Machine-learning estimates, not calculations

formula & method & remark & work of separation [J/m2] \\
\hline
Pm-3m TiRu(110) on Fd-3m Bi2Sn2O7(110) & ML-predicted r2SCAN+rVV10 & this method failed a lab check: work of separation & 2.5 \\
LaPd$_{3}$(111) with a ScB$_{12}$(111) overlayer & ML-predicted r2SCAN+rVV10 & - & 3.2 \\
TiN(001) on MoO2(−101) (tugarinovite structure) & ML-predicted r2SCAN+rVV10 & this method has passed no lab check, and failed one on pairs that react & 2 \\
Sc$_{3}$InN(110) with a NbSe$_{2}$(0001) overlayer & ML-predicted r2SCAN+rVV10 & - & 2.3 \\
F-43m GaP(110) on P4/nmm NdOCl(001) & ML-predicted r2SCAN+rVV10 & - & 0.3 \\
MnF$_{2}$(100) with a ZrRh$_{3}$(110) overlayer & ML-predicted r2SCAN+rVV10 & this method failed a lab check: work of separation & 1.6 \\
MnPd(001) with a ZrIr$_{3}$(111) overlayer & ML-predicted r2SCAN+rVV10 & - & 4.3 \\
GeSe(100) with a RuAl(110) overlayer & ML-predicted r2SCAN+rVV10 & this method failed a lab check: work of separation & 1.8 \\
P42/mnm RuO2(110) on Fm-3m Al(100) & ML-predicted r2SCAN+rVV10 & - & 3.4 \\
VNi$_{3}$(001) with a Ti$_{3}$InN(110) overlayer & ML-predicted r2SCAN+rVV10 & - & 4.4 \\
Ca$_{2}$Ga$_{2}$O$_{5}$(010) with a Cr$_{3}$C$_{2}$(001) overlayer & ML-predicted r2SCAN+rVV10 & this method failed a lab check: work of separation & 2.8 \\
ErAs(100) with an Ir(100) overlayer & ML-predicted r2SCAN+rVV10 & - & 3.3 \\